Properties predicted by machine learning for real and hypothetical materials (not calculations)

[ML-HSE] a-Si0.55Y0.25Ta0.2O1.364N0.407 (remark: a learned potential made the glass): predicted gap with tail states = 4.00 eV
[ML-r²SCAN] Mg3Ga2Si3 (Pnma), (203) surface: WF = 3.96 eV
[ML-r²SCAN] Ba2Zn2Al (C2/m): free-carrier plasma frequency = 2.39 eV
[ML-HSE] orthorhombic Al2 F2 Ge1 O4 (Pnma, #62), point defect Sb(Ge) (remark: further charges may be stable): E(+/0) - E_VBM = 4.25 eV
[ML-r2SCAN+rVV10] cubic K2 Se3 Te1 (P213, #198): conduction-band effective mass = 2.35 m_e
[ML-r2SCAN+rVV10 with HSE06 band edges] P-6m2 NbN(10-10) on Cmcm CaPtO3(001) (remark: this method failed a lab check): electron Schottky barrier = 1.60 eV
[ML-r²SCAN] Ni62Nb21Zr17 metallic glass (remark: a learned potential made the glass): formation energy relative to the pure elements = -0.20 eV/atom
[ML-r2SCAN+U+rVV10] Mo9O23F8 (Cm): conduction-band effective mass = 1.77 m_e
[ML-HSE] monoclinic Li1 Ni2 O5 P1(310) surface (Cc, #9), from the bulk band edges: ionisation energy = 7.37 eV
[ML-r2SCAN+rVV10 with HSE06 band edges] CuAu(101) on Sr-ended SrZrO3(101) (orthorhombic perovskite structure): electron Schottky barrier = 2.33 eV
[ML-r²SCAN] tetragonal As1 F1 Mn1 Sr1 (P4/nmm, #129) (remark: without LO-TO splitting): maximum zone-center phonon frequency (no LO-TO splitting) = 290 cm^-1
[ML-r²SCAN] Zr80La20 metallic glass (remark: a learned potential made the glass): volumetric mass density = 6.46 g/cm^3